Surrogate-model predictions

ML-predicted r2SCAN+rVV10 run on cubic Rb2SnCl6(111) on hexagonal SrIn2P2(0001) finished: W_sep = 1.04 J/m^2
ML-predicted r2SCAN+rVV10 run on cubic TiN(100) on orthorhombic Cu3Ge(001) finished: W_sep = 1.56 J/m^2
ML-predicted r2SCAN+rVV10 run on tetragonal MoO2(100) on orthorhombic HfSi(001) finished: W_sep = 1.76 J/m^2
ML-predicted r2SCAN+rVV10 run on I4/mmm Hf3Te2(001) on P-6m2 ZrTe(11-20) finished: W_sep = 0.49 J/m^2
ML-predicted r2SCAN+rVV10 run on trigonal SrGeTeO6(11-20) on orthorhombic InGaN2(100) [wurtzite (11-20)] finished: W_sep = 1.65 J/m^2
ML-predicted r2SCAN+rVV10 run on Pm-3m RuAl(111) on P63/mmc LaSeF(0001) (remark: this method failed a lab check: work of separation) finished: W_sep = 1.54 J/m^2
ML-predicted r2SCAN+rVV10 run on MAX-phase Ti2GaN(10-10) on hexagonal Be(0001) finished: W_sep = 1.97 J/m^2
ML-predicted r2SCAN+rVV10 run on 3C-Ag(100) on rhombohedral NaN3(11-20) (remark: this method failed a lab check: work of separation) finished: W_sep = 0.45 J/m^2